Neural-network predictions for real and hypothetical materials (not first-principles results)

With ML-r²SCAN, we obtain for Mg₂Cs₃F₇ (110) (space group #139) (from the bulk band edges) an ionization potential of 7.77 eV. Calculations on Fm-3m HfN(100) on R-3m SrCN2(01-12) with ML-r2SCAN+rVV10 with HSE06 band edges (remark: this method failed a lab check) yield an electron barrier of 0.59 eV. With ML-r²SCAN, we obtain for Ag₄As₂O₅ (101) (space group #52) an ionization potential of 5.49 eV. Calculations on CuGa2 on Si(111), with segregated Sb with ML-r²SCAN yield an interface energy of 0.65 J/m². Calculations on the (0001) surface of TlGeIn9Hf3(BO3)14 (space group R3) with ML-r²SCAN yield a surface energy of 0.49 J/m². Calculations on Ti at infinite dilution in face-centered cubic Pt with ML-r²SCAN yield a heat of solution from its element of -4.15 eV. With ML-r²SCAN, we obtain for RbSeO₂F (space group #5) a mean electron effective mass of 1.69 electron masses. With ML-r2SCAN+rVV10, we obtain for Ga₅HfSiSb₃Te₂S₄ (space group #2) a mean lattice thermal conductivity with one isotope of each element at 300 K by the Boltzmann equation in r2SCAN of 5.9 W/(m K). With ML-r²SCAN, we obtain for Sn₂Cu₂Al₁₇Pu₂Ca (space group #12) a formation energy of -0.22 eV per atom. Calculations on NiCaO₂ (001) (space group #63) (from the bulk band edges) with ML-r²SCAN yield an ionization potential of 4.00 eV. With ML-r²SCAN, we obtain for Fe₃Au in contact with a-Al₂O₃, with 2 O/nm² at the interface (remark: a learned potential made the glass; this method failed a lab check) an effective work function of 4.87 eV. With ML-r2SCAN+U, we obtain for CrLaSbO₆ (space group #9) (at 300 kelvin) an isotopically pure lattice thermal conductivity of 4.3 W/(m K). Calculations on the fluorite CaF₂(110)/trigonal GeO₂(101̄0) heterojunction with ML-r2SCAN+rVV10 with HSE06 band edges yield a valence offset (film less substrate) of -1.13 eV. Calculations on Pb(001)/Si₃N₄(101̄0) (β-silicon nitride type) with ML-r2SCAN+rVV10 with HSE06 band edges yield an electron barrier of 3.60 eV. Calculations on Ca₂Co (space group #225) with ML-r²SCAN yield a bulk modulus of 31.3 GPa. With ML-r²SCAN, we obtain for GeB₄Se₄ (001) (space group #82) a surface energy of 0.77 J/m².